{"formula": "MoSi2(101) covered by Ir(111)", "xc": "ML-r2SCAN+rVV10", "interface spacing [angstrom]": 1.81}
{"formula": "AmNi2B2Pt16", "sg": "C2/m", "xc": "ML-DFT-PBEsol", "calculated density [g/cc]": 19.0}